# Learned estimates of DFT results for real and hypothetical materials (not first-principles results)

ML-r²SCAN + SOC run on SnCdSiS4 (P2_1/m) finished: valence spin splitting coefficient α = 0.0000 eV Å
ML-r²SCAN + SOC run on ZnGa2Te2Se2 (C2) finished: valence spin splitting coefficient α = 0.1868 eV Å